# ML estimates for known or invented materials

With ML-HSE06 hybrid DFT, we obtain for Cs on S's site in CsSb5S8 (Cm) (remark: further charges may be stable) a transition level above valence band (+1/0) of 1.50 eV.
Calculations on the Cr$_{Ga}$ defect in Ga3 O7 P1 (R3m) with ML-r²SCAN with HSE06 band edges (remark: further charges may be stable) yield a transition level above valence band (+1/0) of 2.39 eV.
Calculations on interstitial H in Ba3SrZn2W2O12 (R3m) with ML-r²SCAN with HSE06 band edges (remark: further charges may be stable) yield a transition level above valence band (+1/0) of 3.82 eV.
With ML-HSE06 hybrid DFT, we obtain for the Cs$_{i}$ defect in Cs1 F6 Sb1 (R-3) (remark: further charges may be stable) a transition level above valence band (+1/0) of 6.71 eV.